Cr-doped W at 900 K
functional: ML-DFT (r2SCAN)
intergranular segregation free energy: -0.58 eV

Tl-doped Co at 400 K
functional: ML-DFT (r2SCAN)
intergranular segregation free energy: -0.94 eV

Tc-doped Ir at 650 K
functional: ML-DFT (r2SCAN)
intergranular segregation free energy: -0.06 eV

Au-doped Al at 450 K
functional: ML-DFT (r2SCAN)
intergranular segregation free energy: -0.46 eV

Re-doped Ti at 850 K
functional: ML-DFT (r2SCAN)
intergranular segregation free energy: -0.44 eV

Sc in Au at 600 K
functional: ML-DFT (r2SCAN)
intergranular segregation free energy: -0.16 eV

V-doped Al at 800 K
functional: ML-DFT (r2SCAN)
intergranular segregation free energy: -0.22 eV

F in Au at 400 K
functional: ML-DFT (r2SCAN)
intergranular segregation free energy: -0.50 eV

Sb in Mo at 800 K
functional: ML-DFT (r2SCAN)
intergranular segregation free energy: -1.09 eV

Bi-doped Pd at 400 K
functional: ML-DFT (r2SCAN)
intergranular segregation free energy: -0.46 eV

Pt-doped Co at 650 K
functional: ML-DFT (r2SCAN)
intergranular segregation free energy: -0.30 eV

C in Pt at 900 K
functional: ML-DFT (r2SCAN)
intergranular segregation free energy: -0.31 eV

P-doped Al at 500 K
functional: ML-DFT (r2SCAN)
intergranular segregation free energy: -0.60 eV

N solute in hcp Co at 600 K
functional: ML-DFT (r2SCAN)
intergranular segregation free energy: -0.52 eV

In-doped Ru at 600 K
functional: ML-DFT (r2SCAN)
intergranular segregation free energy: -0.74 eV

Zr-doped Ru at 600 K
functional: ML-DFT (r2SCAN)
intergranular segregation free energy: -0.64 eV

Ga-doped Au at 550 K
functional: ML-DFT (r2SCAN)
intergranular segregation free energy: -0.29 eV

Cl-doped Ag at 450 K
functional: ML-DFT (r2SCAN)
intergranular segregation free energy: -0.53 eV

Sn solute in hcp Co at 600 K
functional: ML-DFT (r2SCAN)
intergranular segregation free energy: -0.56 eV

As solute in hcp Co at 600 K
functional: ML-DFT (r2SCAN)
intergranular segregation free energy: -0.50 eV

Sb-doped Ru at 900 K
functional: ML-DFT (r2SCAN)
intergranular segregation free energy: -0.75 eV

Cr-doped Cu at 400 K
functional: ML-DFT (r2SCAN)
intergranular segregation free energy: -0.32 eV

I in Ag at 800 K
functional: ML-DFT (r2SCAN)
intergranular segregation free energy: -0.60 eV

S-doped Ta at 550 K
functional: ML-DFT (r2SCAN)
intergranular segregation free energy: -2.33 eV

Au in Ti at 550 K
functional: ML-DFT (r2SCAN)
intergranular segregation free energy: -0.34 eV

Pd-doped Mo at 600 K
functional: ML-DFT (r2SCAN)
intergranular segregation free energy: -1.17 eV

B-doped Ru at 600 K
functional: ML-DFT (r2SCAN)
intergranular segregation free energy: -1.66 eV

Nb-doped Co at 700 K
functional: ML-DFT (r2SCAN)
intergranular segregation free energy: -0.54 eV

Sn-doped Cu at 700 K
functional: ML-DFT (r2SCAN)
intergranular segregation free energy: -0.61 eV

Se-doped Ni at 550 K
functional: ML-DFT (r2SCAN)
intergranular segregation free energy: -0.92 eV

Li-doped Ta at 600 K
functional: ML-DFT (r2SCAN)
intergranular segregation free energy: -0.89 eV

Os-doped Ni at 400 K
functional: ML-DFT (r2SCAN)
intergranular segregation free energy: -0.17 eV